Source of all values: a machine-learned model estimating the named method's output, not calculations or measurements. Some random noise has been added.

Method: ML-predicted r²SCAN+rVV10; property: relaxed film-substrate work of separation; structure: the In(101)/Ta-terminated Ta2N(0001) boundary decorated with O at an areal density of 2.5 nm^-2 (remark: this method has passed no lab check, and failed one on pairs that react); value: 2.14 J/m^2.
Estimated work of separation for Al(001) on rutile-type TiO2(110) with 8.4 O atoms per square nanometre between them (remark: this method failed a lab check: a work of adhesion's change between two substrates) (ML-predicted r²SCAN+rVV10): about 2.24 J/m^2.
In ML-predicted r²SCAN, the work of separation (relaxed, with the impurity staying on whichever surface gives the lower energy) associated with the RuAl(110)/NiGe(011) interface after the addition of an amount of B equivalent to 1/3 ML (remark: not checked against measurements) is about 2.6 J/m^2.
Q: What is the ML-predicted r²SCAN work of separation after relaxation for the TiAl(101)/CaO(001) boundary decorated with 8.8 atoms of C per square nanometre (remark: not checked against measurements)? A: 0.53 J/m^2.
We consider Pd(001) on SrMoO3(110) with B at a dose of 5.6e14 cm^-2 between them (remark: this method has passed no lab check, and failed one on pairs that react), for which the ML-predicted r²SCAN+rVV10 relaxed film-substrate work of separation is 1.81 J/m^2.
If you need the work of separation after relaxation for Ta(110) on NaCl(001) with S impurities at 1.0e15 cm⁻² trapped beneath the film (remark: this method failed a lab check: a work of adhesion's change between two substrates), ML-predicted r²SCAN+rVV10 gives 0.4 J/m^2.
Our ML-predicted r²SCAN estimate of the relaxed film-substrate work of separation for the In(101)/tetragonal zirconia-type ZrO2(001) interface with 2.9e14 atoms/cm² of C (remark: not checked against measurements) is about 0.3 J/m^2.
For the Mo(110)-on-V-terminated V3Si(001) interface carrying H at an areal density of 5.7 nm^-2 (remark: not checked against measurements), the ML-predicted r²SCAN separation energy per unit area (after relaxation, impurity kept on the side that minimizes the energy) is 3.3 J/m^2.
The ML-predicted r²SCAN data give the relaxed work of separation (impurity left on the energetically preferred surface) for the Sb(0001)/S-terminated Ti2SC(0001) boundary decorated with 7.5 atoms/nm² of B (remark: not checked against measurements) as 0.17 J/m^2.
The entry for W(110) bonded to B-terminated Mo2B(001) with F impurities at 9.8e14 cm⁻² in between (remark: not checked against measurements) records the ML-predicted r²SCAN work of separation as 0.08 J/m^2.
